orthorhombic Zr3ZnSbN in Pnma | ML-DFT (r2SCAN) | room-temperature resistivity: 85 μΩ-cm
cubic ScLi4Ga in F-43m | ML-PBEsol + spin-orbit coupling | room-temperature resistivity: 44.4 μΩ-cm
YAl2Fe3Co4Si10 in Cm | ML-DFT (r2SCAN) | room-temperature resistivity: 48 μΩ-cm
YCoC2 in P4/nmm | ML-DFT (r2SCAN) | room-temperature resistivity: 18.7 μΩ-cm
orthorhombic Rh5GaB2 in Immm | ML-DFT (PBEsol) | room-temperature resistivity: 29.4 μΩ-cm
orthorhombic V7Zn3Cu8Ni22 in Cmmm | ML-PBEsol + spin-orbit coupling | room-temperature resistivity: 46.0 μΩ-cm
tetragonal CaGe3Pd2Pt in I4mm | ML-PBEsol + spin-orbit coupling | room-temperature resistivity: 29.3 μΩ-cm
trigonal Ca6Al18Ga4Cu4Ir7 in P-3m1 | ML-DFT (r2SCAN) | room-temperature resistivity: 28.0 μΩ-cm